Estimates for ideal, clean interfaces

RhTe(10-10) [P6_3/mmc]/CsPbBr3(010) [Pnma] by surrogate r2SCAN+rVV10 (remark: this method failed a lab check: work of separation) => work of interfacial separation 0.28 J/m^2
Mo(110) bonded to NbSi2(0001) (C40 structure) by surrogate r2SCAN+rVV10 (remark: this method has passed no lab check, and failed one on pairs that react) => work of separation (WoS) 4.68 J/m^2
Al(001) bonded to Nb2C(01−11) (anti-CdI2 structure) by surrogate r2SCAN+rVV10 (remark: this method has passed no lab check, and failed one on pairs that react) => work of separation (WoS) 3.16 J/m^2
Sc2Se3(001) [Fddd]/SnTe(110) [Fm-3m] by surrogate r2SCAN+rVV10 => work of interfacial separation 0.49 J/m^2
Cu3Ge(100) [Pmmn]/Nb2AlC(0001) [P6_3/mmc] by surrogate r2SCAN+rVV10 => work of interfacial separation 4.24 J/m^2
Fm-3m Ag(100) on Pnnm NiSb2(101) by surrogate r2SCAN+rVV10 => work of interfacial separation 1.6 J/m^2
Pd(100) [Fm-3m]/Hf5Al3N(10-10) [P6_3/mcm] by surrogate r2SCAN+rVV10 => work of interfacial separation 5.33 J/m^2
P63/mmc Mg(10-11) on I-42m Cu2HgSiTe4(001) by surrogate r2SCAN+rVV10 (remark: this method failed a lab check: work of separation) => work of interfacial separation 0.86 J/m^2
Hf3Ge(100) [P4_2/n]/HfSe3(10-1) [P2_1/m] by surrogate r2SCAN+rVV10 (remark: this method failed a lab check: work of separation) => work of interfacial separation 3.29 J/m^2
Cmcm AgCuS(010) on F-43m VFeSb(110) by surrogate r2SCAN+rVV10 => work of interfacial separation 2.03 J/m^2
TbMg(110) [Pm-3m]/BaAg5(11-21) [P6/mmm] by surrogate r2SCAN+rVV10 => work of interfacial separation 1.76 J/m^2
Na2Se(111) [Fm-3m]/SiO2(10-10) [P3_221] by surrogate r2SCAN+rVV10 => work of interfacial separation 1.23 J/m^2